film of Al3Sc (111) on LaScO3 (100) by ML-r2SCAN+rVV10 (remark: this method failed a lab check) -> W_sep 1.35 J/m²
film of Pb (111) on MoN-terminated MoN (11−20) by ML-r2SCAN+rVV10 (remark: this method failed a lab check) -> W_sep 1.70 J/m²
film of NiAl (110) on KTaO3 (110) by ML-r2SCAN+rVV10 (remark: this method failed a lab check) -> W_sep 0.95 J/m²
film of Rh (111) on CaTiO3 (100) by ML-r2SCAN+rVV10 (remark: this method failed a lab check) -> W_sep 1.24 J/m²
film of Sb (0001) on Ca-terminated CaSnO3 (010) by ML-r2SCAN+rVV10 (remark: this method failed a lab check) -> W_sep 0.38 J/m²
film of TiN (001) on C49-type TiSi2 (010) by ML-r2SCAN+rVV10 (remark: this method failed a lab check) -> W_sep 1.67 J/m²
film of K (110) on Mo-terminated MoC (0001) by ML-r2SCAN+rVV10 (remark: this method failed a lab check) -> W_sep 1.02 J/m²
film of Sn (100) on YSi (010) by ML-r2SCAN+rVV10 (remark: this method failed a lab check) -> W_sep 1.64 J/m²
film of TiN (001) on Bi2O3 (−101) by ML-r2SCAN+rVV10 (remark: this method failed a lab check) -> W_sep 1.00 J/m²
film of Na (110) on YVO4 (110) by ML-r2SCAN+rVV10 (remark: this method failed a lab check) -> W_sep 0.77 J/m²
film of Cu3Au (111) on ZrC (001) by ML-r2SCAN+rVV10 (remark: this method failed a lab check) -> W_sep 2.30 J/m²
film of Na (110) on Mg-terminated KMgF3 (001) by ML-r2SCAN+rVV10 (remark: this method failed a lab check) -> W_sep 0.32 J/m²
film of Be (0001) on Zr-terminated Zr2SnC (0001) by ML-r2SCAN+rVV10 (remark: this method failed a lab check) -> W_sep 4.05 J/m²
film of V (110) on ReB2 (11−20) by ML-r2SCAN+rVV10 (remark: this method failed a lab check) -> W_sep 6.03 J/m²
film of Cu (111) on TeO2 (100) by ML-r2SCAN+rVV10 (remark: this method failed a lab check) -> W_sep 0.59 J/m²
film of V (110) on V-terminated VB2 (0001) by ML-r2SCAN+rVV10 (remark: this method failed a lab check) -> W_sep 5.68 J/m²
Ru(0001) on HfC(001) (rock salt structure) by ML-r2SCAN+rVV10 (remark: this method failed a lab check) -> W_sep 3.52 J/m²
film of Re (0001) on HfSiO4 (100) by ML-r2SCAN+rVV10 (remark: this method failed a lab check) -> W_sep 1.14 J/m²
In(101) on Ca-ended CaSnO3(010) (orthorhombic perovskite structure) by ML-r2SCAN+rVV10 (remark: this method failed a lab check) -> W_sep 0.71 J/m²
film of Ir (001) on Li2O (110) by ML-r2SCAN+rVV10 (remark: this method failed a lab check) -> W_sep 1.73 J/m²
Ta(110) on NbC(001) (rock salt structure) by ML-r2SCAN+rVV10 (remark: this method failed a lab check) -> W_sep 3.88 J/m²
film of Ta (110) on Ta2O5 (110) by ML-r2SCAN+rVV10 (remark: this method failed a lab check) -> W_sep 2.05 J/m²
film of Fe (110) on Li2CO3 (001) by ML-r2SCAN+rVV10 (remark: this method failed a lab check) -> W_sep 0.48 J/m²
Na(110) on SnO2(100) (rutile structure) by ML-r2SCAN+rVV10 (remark: this method failed a lab check) -> W_sep 1.69 J/m²
Pt(111) on Ti-ended Ti2SnC(0001) (211 MAX structure) by ML-r2SCAN+rVV10 (remark: this method failed a lab check) -> W_sep 6.14 J/m²
film of Pb (111) on ZnF2 (110) by ML-r2SCAN+rVV10 (remark: this method failed a lab check) -> W_sep 0.43 J/m²
film of CuAu (101) on TiB (210) by ML-r2SCAN+rVV10 (remark: this method failed a lab check) -> W_sep 3.23 J/m²
film of Pb (001) on Nb2C (01−11) by ML-r2SCAN+rVV10 (remark: this method failed a lab check) -> W_sep 1.84 J/m²
film of Os (0001) on BaO (001) by ML-r2SCAN+rVV10 (remark: this method failed a lab check) -> W_sep 0.98 J/m²
film of Zn (0001) on SrMoO3 (110) by ML-r2SCAN+rVV10 (remark: this method failed a lab check) -> W_sep 0.99 J/m²
film of Re (0001) on CaMoO4 (112) by ML-r2SCAN+rVV10 (remark: this method failed a lab check) -> W_sep 1.11 J/m²